Calculated results with some random noise added

- 4H-SiC, antisite carbon on the silicon sublattice next to a titanium atom occupying a silicon lattice site: approximate DFT-HSE06 Eb (positive = bound) for (C_Si–Ti_Si)× from C_Si× + Ti_Si× 0.42 eV